{"compound": "AgZn2InS4", "space_group": "I-42m", "system": "strontium atom occupying a silver lattice site (SrAg), in the growth that favours it most", "method": "ML-r2SCAN with HSE06 band edges", "remark": "further charges may be stable", "formation energy with Fermi level in mid gap [eV]": 1.4}
{"compound": "Sr2Zn4Mn2As2Te5", "space_group": "I-4m2", "system": "strontium monovacancy (VSr), in the growth that favours it most", "method": "ML-r2SCAN+rVV10 with HSE06 band edges", "remark": "further charges may be stable", "formation energy with Fermi level in mid gap [eV]": 0.3}
{"compound": "YAgSe2", "space_group": "P2_12_12_1", "system": "carbon atom occupying a selenium lattice site (CSe), in the growth that favours it most", "method": "ML-r2SCAN with HSE06 band edges", "remark": "further charges may be stable", "formation energy with Fermi level in mid gap [eV]": 4.6}
{"compound": "Ca2BiNbO6", "space_group": "R3", "system": "Ca on Nb's site, in the growth that favours it most", "method": "ML-r2SCAN with HSE06 band edges", "remark": "further charges may be stable", "formation energy with Fermi level in mid gap [eV]": -0.4}
{"compound": "Ag4MgSi2S7", "space_group": "Cc", "system": "rhodium atom occupying a silver lattice site (RhAg), in the growth that favours it most", "method": "ML-r2SCAN with HSE06 band edges", "remark": "further charges may be stable", "formation energy with Fermi level in mid gap [eV]": 1.9}
{"compound": "Cu2CdSnTe4", "space_group": "I-42m", "system": "Co on Sn's site, in the growth that favours it most", "method": "ML-r2SCAN+rVV10 with HSE06 band edges", "remark": "further charges may be stable", "formation energy with Fermi level in mid gap [eV]": 1.0}
{"compound": "CaHf2Si2S9", "space_group": "Cmc21", "system": "S vacancy, in the growth that favours it most", "method": "ML-r2SCAN with HSE06 band edges", "remark": "further charges may be stable", "formation energy with Fermi level in mid gap [eV]": 1.4}
{"compound": "Sr3Ta2O8", "space_group": "C2/c", "system": "tantalum antisite on the oxygen site (TaO), in the growth that favours it most", "method": "ML-r2SCAN with HSE06 band edges", "remark": "further charges may be stable", "formation energy with Fermi level in mid gap [eV]": 2.6}
{"compound": "Ca3MgZnO5", "space_group": "Cmme", "system": "hydrogen interstitial (H_i)", "method": "an ML model of the study of a defect (r2SCAN, against HSE06's band edges)", "remark": "further charges may be stable", "defect's formation energy in mid-gap, under the growth that favours it [eV]": 1.1}
{"compound": "C4H10SeSn", "space_group": "P2_1/c", "system": "iron interstitial (Fe_i)", "method": "an ML model of the study of a defect (r2SCAN, against HSE06's band edges)", "remark": "further charges may be stable", "defect's formation energy in mid-gap, under the growth that favours it [eV]": 3.2}
{"compound": "Al2Si2O7", "space_group": "C2/c", "system": "silicon monovacancy (VSi), in the growth that favours it most", "method": "ML-r2SCAN with HSE06 band edges", "remark": "further charges may be stable", "formation energy with Fermi level in mid gap [eV]": 6.5}
{"compound": "Na3YBi2S6", "space_group": "C2/m", "system": "S on Na's site, in the growth that favours it most", "method": "ML-r2SCAN with HSE06 band edges", "remark": "further charges may be stable", "formation energy with Fermi level in mid gap [eV]": 1.2}
{"compound": "K2Sr3Si8", "space_group": "P-43m", "system": "strontium antisite on the potassium site (SrK), in the growth that favours it most", "method": "ML-r2SCAN with HSE06 band edges", "remark": "further charges may be stable", "formation energy with Fermi level in mid gap [eV]": 0.3}
{"compound": "Zn4Se3O", "space_group": "R3m", "system": "aluminum atom occupying a zinc lattice site (AlZn), in the growth that favours it most", "method": "ML-r2SCAN with HSE06 band edges", "remark": "further charges may be stable", "formation energy with Fermi level in mid gap [eV]": 0.7}
{"compound": "Pb3Ge2Se6", "space_group": "R-3c", "system": "germanium monovacancy (VGe), in the growth that favours it most", "method": "ML-r2SCAN with HSE06 band edges", "remark": "further charges may be stable", "formation energy with Fermi level in mid gap [eV]": 0.7}
{"compound": "Ba2Ag2S3", "space_group": "C2/m", "system": "hydrogen interstitial (H_i)", "method": "an ML model of the study of a defect (r2SCAN+rVV10, against HSE06's band edges)", "remark": "further charges may be stable", "defect's formation energy in mid-gap, under the growth that favours it [eV]": 1.4}